Surrogate-model predictions

ML-r²SCAN+rVV10 gives the InSb (110) [F-43m]/RbCaF3 (110) [Pm-3m] interface a work of separation W_sep of 0.67 J m⁻². ML-r²SCAN+rVV10 gives the SnO2 (100) [P42/mnm]/MgSe2 (110) [Pa-3] interface a work of separation W_sep of 0.98 J m⁻². ML-r²SCAN+rVV10 gives Fd-3m HfW2(100) on R-3m Y2C(0001) a work of separation W_sep of 2.81 J m⁻². ML-r²SCAN+rVV10 predicts that the IrO2 (110) [P42/mnm]/Cs2PtCl6 (100) [Fm-3m] interface (remark: this method failed a lab check: work of separation) has a work of separation W_sep of 0.34 J m⁻². ML-r²SCAN+rVV10 gives the Cu6Sn5 (100) [C2/c]/CsS (101) [Immm] interface (remark: this method failed a lab check: work of separation) a work of separation W_sep of 0.83 J m⁻². ML-r²SCAN+rVV10 gives Cu3Au (111)/CoSi2 (111) (remark: this method has passed no lab check, and failed one on pairs that react) a work of separation W_sep of 2.84 J m⁻². ML-r²SCAN+rVV10 gives R-3 La4Ti3O12(01-12) on P212121 BaGeO3(001) a work of separation W_sep of 1.12 J m⁻². ML-r²SCAN+rVV10 gives the LaBr3 (10-10) [P63/m]/CaO2 (001) [I4/mmm] interface a work of separation W_sep of 0.21 J m⁻². ML-r²SCAN+rVV10 gives the Ti2AlC (0001) [P63/mmc]/CoAl (100) [Pm-3m] interface a work of separation W_sep of 5.76 J m⁻². ML-r²SCAN+rVV10 predicts that the NdSb (100) [Fm-3m]/BeF2 (10-11) [P3121] interface (remark: this method failed a lab check: work of separation) has a work of separation W_sep of 0.67 J m⁻². ML-r²SCAN+rVV10 predicts that the MgO2H2 (0001) [P-3m1]/SnS2 (0001) [P-3m1] interface has a work of separation W_sep of 0.27 J m⁻². ML-r²SCAN+rVV10 predicts that P-3m1 PtSe2(0001) on Fdd2 Ba3P4(010) (remark: this method failed a lab check: work of separation) has a work of separation W_sep of 0.63 J m⁻². ML-r²SCAN+rVV10 gives the YNi2 (111) [Fd-3m]/CaSb2O6 (11-20) [P-31m] interface (remark: this method failed a lab check: work of separation) a work of separation W_sep of 4.23 J m⁻². ML-r²SCAN+rVV10 gives Fm-3m RbCl(100) on Fm-3m BaS(100) a work of separation W_sep of 0.57 J m⁻². ML-r²SCAN+rVV10 gives the SrTiO3 (100) [Pm-3m]/LaCuO2 (01-12) [R-3m] interface a work of separation W_sep of 1.62 J m⁻². ML-r²SCAN+rVV10 gives P-3m1 SnS2(0001) on Immm LiC(101) a work of separation W_sep of 0.37 J m⁻².